Estimates from a network trained on simulations for materials that may not exist:

Ba3Sr3Sn2NF [C2, monoclinic] was studied in ML-HSE, where its estimated band gap equals 0.37 eV.

Within ML-GGA-PBEsol, the (-111) surface of Y16PdAl15O48 [P-1] is found to have a surface energy of 1.56 J/m².

In3Ag2CaCl9 [P-3m1, trigonal] was studied in ML-HSE, where its estimated band gap equals 2.76 eV.

A (1 0 1) slab of Mg2Ag9In [P4/mmm, tetragonal] was studied in ML-r²SCAN, where its work function equals 4.12 eV.

Within ML-r²SCAN, the interface between Ga and a-HfO2, interfacial oxygen 2 nm⁻² (remark: a learned potential made the glass) is found to have a unrelaxed work of separation of 1.84 J/m².

Within ML-r2SCAN, quasi-harmonic to first order, Ti2Nb3Bi5 [Immm] is found to have a mean linear thermal expansion at 300 K by r2SCAN of 12.4 10⁻⁶/K.

Ti5Ru6Bi2 [I4/mmm, tetragonal] was studied in ML-r²SCAN, where its plasma frequency equals 2.52 eV.

ordered In0.75Al0.25P [P-43m, cubic] was studied in ML-r2SCAN and r2SCAN+rVV10, where its electronic permittivity equals 8.8.

Within ML-r2SCAN+rVV10, LaBiIn2Te4 [P2/m, monoclinic] (remark: without LO-TO splitting) is found to have a highest zone-center phonon frequency of 134 cm⁻¹.

Niobium at the hafnium position in BaHfN2 [P4/nmm, tetragonal] was studied in ML-HSE (remark: further charges may be stable), where its transition level above valence band (0/-1) equals 2.58 eV.

Ti3Ge4Ru [P4/mmm, tetragonal] was studied in ML-r²SCAN, where its formation energy equals -0.43 eV per atom.

Within ML-r2SCAN+rVV10, amorphous (WO3)0.739(B2O3)0.097(SnO2)0.125(Ga2O3)0.04 (remark: a learned potential made the glass) is found to have a Young's modulus of 39.7 GPa.

I-42d AgAlS2(101) on R-3m RbTbSe2(10-14) was studied in ML-r2SCAN+rVV10 (remark: this method failed a lab check), where its work of separation equals 0.64 J/m².

amorphous Al0.39Sr0.31Si0.3O0.598N0.598 was studied in ML-r2SCAN+rVV10 (remark: a learned potential made the glass), where its Young's modulus equals 114 GPa.

A (1 1 0) slab of HfTaNi4 [Imma, orthorhombic] was studied in ML-RPBE, where its adsorption energy of N by RPBE equals -1.20 eV.

Within ML-HSE, CoSbS [P213] is found to have an estimated band gap of 1.39 eV.